Machine-learning estimates for materials that may not exist (not simulated directly):

With ML-r²SCAN+rVV10, we obtain for Ca(111) on CaZrO3(001) (orthorhombic perovskite structure) (remark: this method failed a lab check) a work of separation of 1.21 J/m².